Machine-learning estimates, not calculations

{"compound": "HfO2", "space_group": "Pca21", "system": "Fe on Hf's site next to Se on O's site", "method": "ML-HSE06", "association energy (> 0 is attractive) for (Fe_Hf–Se_O)⁷⁺ formed from Fe_Hf⁺ + Se_O⁶⁺ [eV]": 1.04}